ML-r²SCAN with HSE06 band edges gives a Sr/AlGaN2(000-1) Schottky contact (remark: this method failed a lab check) an electron barrier of 2.66 eV.
ML-r²SCAN with HSE06 band edges predicts that a VAu2/β-Ga2O3(100) Schottky contact (remark: this method failed a lab check) has an electron barrier of 0.56 eV.